# ML estimates (not first-principles results)

Task: estimate the ML-r²SCAN with hybrid band edges result for amorphous Ba2Ta2O7 on Ga2AsP (remark: a learned potential made the glass; this method failed a lab check).
Answer: conduction-band offset ΔEc (Ba₂Ta₂O₇ relative to Ga₂AsP) 1.51 eV

Q: What does ML-r²SCAN with hybrid band edges give for the 4H-SiC/Si₀.₉Ho₀.₁O₁.₉₅ interface (remark: a learned potential made the glass; this method failed a lab check; 4f levels left out)?
A: The conduction-band offset ΔEc (Si₀.₉Ho₀.₁O₁.₉₅ relative to 4H-SiC) is 2.66 eV.